Machine-learning estimates, not calculations

hafnium(10-11) (P63/mmc) on a barium titanate (010) (Amm2) substrate
functional: surrogate r2SCAN+rVV10
remark: this method failed a lab check: work of separation
work of separation: 2.7 J/m²